Estimated by a model fitted to DFT

Crystal & Symmetry & System & Functional & Remark & Result \\
\hline
silicon & - & Re_Si–V_Si complex [+1] & ML-predicted r2SCAN & - & migration energy 2.25 eV \\
θ-Al2O3 & - & Na on Al's site next to a vacancy of O & ML-estimated HSE06 & - & binding energy (positive if they attract) (Na_Al(-2) + v_O(+2) → Na_Al–v_O(0)) 3.59 eV \\
C & Fd-3m & K_C with a neighbouring V_C carrying total charge -1, diamond-cubic & ML-estimated HSE06 & - & kinetic barrier to long-range diffusion 8.97 eV \\
4H-SiC & P63mc & nearest-neighbor pair of Sc replacing a Si atom and substitutional Cl on the C sublattice & estimated HSE06 & shallow levels aren't counted & transition level above valence band (+1/0) 2.6 eV \\
monoclinic HfO2 & - & complex of a Nb atom occupying a Hf site and P replacing an O atom & ML-estimated HSE06 & shallow levels aren't counted & thermodynamic +8/+6 level above the valence band 1 eV \\
anatase TiO2 & - & K interstitial beside substitutional Cl on the O sublattice & ML-predicted HSE06 & - & binding energy (attraction positive) for Cl_O(+1) + K_i(+1) → Cl_O–K_i(+2) -0.13 eV \\
zinc-blende GaAs & - & O on As's site next to Sc on Ga's site & ML-HSE06 & shallow levels aren't counted & (+1/-1) level measured from the valence band maximum 0.89 eV \\
monoclinic ZrO2 & P21/c & Sr at a site normally held by Zr and one N atom in an interstitial position side by side & ML-predicted HSE06 & shallow levels aren't counted & thermodynamic 0/-1 level above the valence band 2.38 eV \\